ML estimates for real and hypothetical materials (not first-principles results)

the AlGaSb$_2$(110)–Zr$_2$Ni interface was studied in ML-r2SCAN with HSE06 band edges (remark: this method failed a lab check), where its electron barrier equals 0.34 eV.
Within ML-r2SCAN, Sr$_5$AlP$_3$ClF$_4$ (#140) (remark: without LO-TO splitting) is found to have a highest zone-center phonon of 479 cm⁻¹.